Surrogate-model predictions

diamond, nearest-neighbor pair of a C_i interstitial and Si on the C site / estimated HSE06 / binding energy for Si_C(0) + C_i(+1) → Si_C–C_i(+1) 1.29 eV